# Properties predicted by machine learning for real and hypothetical materials (not first-principles results)

1. C10H13NO4 (P-1), for T = 300 K: ML-r2SCAN k_L (no isotope scattering) 1.61 W/m-K
2. Ba2RaTi2O7 (I4mm): ML-r²SCAN+rVV10 estimated E_gap 2.36 eV
3. Si0.75Ge0.15625Sn0.09375–Si1−xSnx (x = 0.0625) heterointerface (substrate: Ge(110)): ML-HSE06 with spin–orbit coupling (remark: this method failed a lab check) valence band offset ΔE_v (positive if lower in Si0.9375Sn0.0625) 0.09 eV
4. amorphous 44.6SiO2–40.2HfO2–8.7Al2O3–6.5ZrO2 (mol%): ML-r2SCAN (remark: a learned potential made the glass) static relative permittivity ε_r 9.5
5. SrMgAs2O7 (P-1): ML-HSE06 clamped-ion dielectric permittivity ε(∞) 2.90
6. BaPbLa2Ga2O8 (P-1): ML-HSE06 clamped-ion dielectric permittivity ε(∞) 3.99
7. K4Ti8Ga3BiO24 (Amm2): ML-r2SCAN effective hole mass 7.2 mₑ
8. SiO2/HfO2 (amorphous, oxide dipole layer with La/W = 75/25): ML-r2SCAN (remark: a learned potential made the glass; this method failed a lab check; the HfO2 is largely crystalline) threshold voltage shift -0.503 V
9. amorphous Al47Y46Sr7 oxynitride with 35% N: ML-r²SCAN+rVV10 (remark: a learned potential made the glass) modulus of elasticity 121 GPa
10. SrP2 (Pna2_1), for T = 300 K: ML-r2SCAN k_L (no isotope scattering) 1.31 W/m-K
11. BaSrSn (Pnma), (101) surface: ML-r2SCAN ionization potential (IP) 2.49 eV
12. a-Si0.52Al0.26Ta0.22O1.032N0.632: ML-r2SCAN (remark: a learned potential made the glass) estimated bandgap energy with band tails included 2.59 eV
13. NbO(AsO4) (P4/n), substitutional Se impurity at the As site: ML-HSE06 (remark: further charges may be stable) (+/0) thermodynamic transition level above the valence band edge 3.80 eV
14. amorphous 72.8HfO2–15.6Ta2O5–11.6SiO2 (mol%): ML-r2SCAN (remark: a learned potential made the glass) static relative permittivity ε_r 16.7
15. SrTiO3–PbSnxTi1−xO3 (x = 0.5) heterointerface (substrate: YInO3(001)): an ML model of a dielectric-dependent hybrid with spin–orbit coupling (remark: this method failed a lab check) valence band offset ΔE_v (positive if lower in PbSn0.5Ti0.5O3) -0.50 eV
16. Sr2NiS5(001) (Pnma), from the bulk band edges: ML-HSE06 ionization potential (IP) 5.08 eV